Estimated by a model fitted to DFT

[ML-predicted r2SCAN] GaAs, As-site O with an adjacent As vacancy in charge state +2, zinc-blende: migration barrier = 2.55 eV
[estimated HSE06] Hf0.5Zr0.5O2 in hafnia's polar orthorhombic form, with Hf and Zr in alternate (001) planes, missing zirconium atom paired with a beryllium interstitial (remark: shallow levels aren't counted): +2/+1 level relative to the VBM = 1.09 eV
[estimated HSE06] diamond, B on the C sublattice with the Se_C substitutional defect as its nearest neighbour (remark: shallow levels aren't counted): transition level for 0/-1 relative to the VBM = 4.64 eV
[ML-HSE06] zincblende SiC, defect pair of a substitutional vanadium impurity at the Si site and a substitutional Ge impurity at the Si site: pairing energy (EF = Ev + Eg/2, positive if bound) = -0.01 eV
[estimated HSE06] diamond-cubic Ge (Fd-3m), Cl on the Ge site next to Zn on the Ge site (remark: shallow levels aren't counted): charge transition level (0/-1) below the conduction band minimum = 0.08 eV
[estimated HSE06] silicon, Ni_i defect next to an interstitial Si atom (remark: shallow levels aren't counted): thermodynamic +2/0 level above the valence band = 0.49 eV
[ML-predicted r2SCAN] Al2O3, Ru interstitial with charge +2, θ-phase: hopping barrier for long-range diffusion = 1.25 eV
[ML-estimated HSE06] rhombohedral LaAlO3, P-on-La substitution and Na on the La sublattice on neighbouring sites: charge-neutral pair binding energy = 6.25 eV
[ML-predicted HSE06] HfO2 (Pca21), complex of the F-on-O substitution and the Cr_i defect at nearest-neighbour separation: complex binding energy for total charge -3 = 0.85 eV
[ML-estimated HSE06] wurtzite AlN, Sn on Al's site next to interstitial Cr: binding energy (positive if they attract) (Sn_Al(+1) + Cr_i(+3) → Sn_Al–Cr_i(+4)) = -1.73 eV
[surrogate HSE06] rutile GeO2 (P42/mnm), vacant Ge site beside a Be_Ge substitution: fixed-charge binding energy for Be_Ge(-1) + v_Ge(0) → Be_Ge–v_Ge(-1) = 1.21 eV
[ML-HSE06] α-quartz SiO2, Sc on Si's site next to a vacancy of O (remark: shallow levels aren't counted): transition level above valence band (+1/-1) = 4.2 eV
[ML-estimated HSE06] cubic Y2O3 (Ia-3), Al on Y's site next to interstitial Fe (remark: shallow levels aren't counted): (+3/+2) level measured from the valence band maximum = 1.45 eV
[ML-HSE06] hexagonal La2O3, nearest-neighbor pair of interstitial oxygen and tungsten in place of one lanthanum atom: binding energy (positive if they attract) (W_La(+3) + O_i(-2) → W_La–O_i(+1)) = 1.56 eV
[ML-HSE06] YF3 (Pnma), migration of interstitial zirconium, orthorhombic, charge +4: rate-limiting migration barrier = 2.41 eV
[estimated HSE06] monoclinic ZrO2 (P21/c), niobium on the zirconium site paired with a phosphorus atom occupying an oxygen site (remark: shallow levels aren't counted): E(+4/0) − E_VBM = 2.28 eV